Formula  Symmetry  System  Functional  Remark  Result
InAg₂AsS₄  P1, #1  Cd-for-Ag substitution, in the growth environment that most promotes this defect  ML-r2SCAN with HSE06 band edges  further charges may be stable  defect formation enthalpy with the Fermi energy at midgap 0.54 eV
Sc2GeTe4  C2/m  Mg on Sc's site, in the growth that favours it most  ML-r2SCAN+rVV10 with HSE06 band edges  further charges may be stable  defect formation enthalpy with the Fermi energy at midgap -0.03 eV
Al₄AsP₃  P4̄3m, #215  As antisite on the Al site, in the growth environment that most promotes this defect  ML-r2SCAN with HSE06 band edges  further charges may be stable  defect formation enthalpy with the Fermi energy at midgap 1.61 eV
YF₃  Pnma, #62  Hf-for-Y substitution, in the growth environment that most promotes this defect  ML-r2SCAN with HSE06 band edges  further charges may be stable  defect formation enthalpy with the Fermi energy at midgap -1.64 eV
AgNa₂P₂O₇  C2/c, #15  Ag antisite on the Na site, in the growth environment that most promotes this defect  ML-r2SCAN with HSE06 band edges  further charges may be stable  defect formation enthalpy with the Fermi energy at midgap 0.16 eV
CrSi₂  P6₂22, #180  Al-for-Si substitution, in the growth environment that most promotes this defect  ML-r2SCAN with HSE06 band edges  further charges may be stable  defect formation enthalpy with the Fermi energy at midgap -0.27 eV
Mg₂Si₂AsP₃  C2, #5  Al-for-Si substitution, in the growth environment that most promotes this defect  ML-r2SCAN with HSE06 band edges  further charges may be stable  defect formation enthalpy with the Fermi energy at midgap 0.72 eV
Na₂CsAs  Pmmn, #59  Li at an interstitial site  an ML model of the study of a defect (r2SCAN+rVV10, against HSE06's band edges)  further charges may be stable  ΔE_f of the defect at midgap under optimal growth conditions for its formation 0.28 eV
Cs2Al2TeS3  C2  Si on Al's site, in the growth that favours it most  ML-r2SCAN+rVV10 with HSE06 band edges  further charges may be stable  defect formation enthalpy with the Fermi energy at midgap 0.63 eV
Cd2GeAs4  Pnma  interstitial Ga  an ML model of the study of a defect (r2SCAN, against HSE06's band edges)  further charges may be stable  ΔE_f of the defect at midgap under optimal growth conditions for its formation 2.17 eV
Th₂CeCa₈Na₂B₆N₁₆  Im3̄m, #229  B antisite on the Na site, in the growth environment that most promotes this defect  ML-r2SCAN with HSE06 band edges  further charges may be stable  defect formation enthalpy with the Fermi energy at midgap 1.29 eV
CuTb₃SiSe₇  P6₃, #173  Sb-for-Si substitution, in the growth environment that most promotes this defect  ML-r2SCAN with HSE06 band edges  further charges may be stable  defect formation enthalpy with the Fermi energy at midgap 1.19 eV
Pb5Zr4TiO15  Cm  Pm on Pb's site, in the growth that favours it most  ML-r2SCAN with HSE06 band edges  further charges may be stable  defect formation enthalpy with the Fermi energy at midgap 0.01 eV
PdK₂S  Cmcm, #63  S antisite on the Pd site, in the growth environment that most promotes this defect  ML-r2SCAN+rVV10 with HSE06 band edges  further charges may be stable  defect formation enthalpy with the Fermi energy at midgap 1.28 eV
VAgO₃  Cm, #8  N-for-O substitution  an ML model of the study of a defect (r2SCAN, against HSE06's band edges)  further charges may be stable  ΔE_f of the defect at midgap under optimal growth conditions for its formation 3.83 eV
Bi₂O₆S  C2/c, #15  H at an interstitial site  an ML model of the study of a defect (r2SCAN+rVV10, against HSE06's band edges)  further charges may be stable  ΔE_f of the defect at midgap under optimal growth conditions for its formation 0.74 eV
ZnSiAsP  Cc  Na on Zn's site, in the growth that favours it most  ML-r2SCAN with HSE06 band edges  further charges may be stable  defect formation enthalpy with the Fermi energy at midgap 1.35 eV
Na3Ca8Y4AgTe16  I4/mmm  Te vacancy, in the growth that favours it most  ML-r2SCAN+rVV10 with HSE06 band edges  further charges may be stable  defect formation enthalpy with the Fermi energy at midgap 2.67 eV
Cu₂SiTe₃  Cc, #9  Cu antisite on the Si site, in the growth environment that most promotes this defect  ML-r2SCAN with HSE06 band edges  further charges may be stable  defect formation enthalpy with the Fermi energy at midgap 0.45 eV
NbOSeBr₂  P1, #1  H at an interstitial site  an ML model of the study of a defect (r2SCAN+rVV10, against HSE06's band edges)  further charges may be stable  ΔE_f of the defect at midgap under optimal growth conditions for its formation 1.34 eV
GaAlO₃  R3̄, #148  H at an interstitial site, in the growth environment that most promotes this defect  ML-r2SCAN with HSE06 band edges  further charges may be stable  defect formation enthalpy with the Fermi energy at midgap 1.30 eV
Bi₂O₃  P4̄2₁c, #114  Cl-for-O substitution, in the growth environment that most promotes this defect  ML-r2SCAN with HSE06 band edges  further charges may be stable  defect formation enthalpy with the Fermi energy at midgap 0.25 eV
BeZn₃Te₄  P4̄3m, #215  Be-site vacancy, in the growth environment that most promotes this defect  ML-r2SCAN+rVV10 with HSE06 band edges  further charges may be stable  defect formation enthalpy with the Fermi energy at midgap -0.30 eV
In₃LiAs₂S₂  P4̄m2, #115  H at an interstitial site  an ML model of the study of a defect (r2SCAN, against HSE06's band edges)  further charges may be stable  ΔE_f of the defect at midgap under optimal growth conditions for its formation 1.01 eV
ZnAg₂GeTe₄  I4̄, #82  Ge-site vacancy, in the growth environment that most promotes this defect  ML-r2SCAN+rVV10 with HSE06 band edges  further charges may be stable  defect formation enthalpy with the Fermi energy at midgap 1.86 eV
PtSi₆₄  R3̄m, #166  Ni at an interstitial site  an ML model of the study of a defect (r2SCAN, against HSE06's band edges)  further charges may be stable  ΔE_f of the defect at midgap under optimal growth conditions for its formation 1.37 eV
La₂OSeF₂  R3̄m, #166  Sb-for-Se substitution, in the growth environment that most promotes this defect  ML-r2SCAN with HSE06 band edges  further charges may be stable  defect formation enthalpy with the Fermi energy at midgap 1.18 eV
Y₂CaS₄  Pnma, #62  Li at an interstitial site, in the growth environment that most promotes this defect  ML-r2SCAN with HSE06 band edges  further charges may be stable  defect formation enthalpy with the Fermi energy at midgap -0.53 eV
LiFrCl₂  P4/nmm, #129  Li-site vacancy  an ML model of the study of a defect (r2SCAN, against HSE06's band edges, with one trapped carrier's self-interaction removed)  further charges may be stable  ΔE_f of the defect at midgap under optimal growth conditions for its formation -0.26 eV
Ga₂O₃  R3̄c, #167  As-for-O substitution, in the growth environment that most promotes this defect  ML-r2SCAN with HSE06 band edges  further charges may be stable  defect formation enthalpy with the Fermi energy at midgap 4.23 eV
SrO  Fm3̄m, #225  Te-for-O substitution, in the growth environment that most promotes this defect  ML-r2SCAN with HSE06 band edges  further charges may be stable  defect formation enthalpy with the Fermi energy at midgap 3.32 eV
In8As7P  F-43m  interstitial H  an ML model of the study of a defect (r2SCAN+rVV10, against HSE06's band edges)  further charges may be stable  ΔE_f of the defect at midgap under optimal growth conditions for its formation 1.36 eV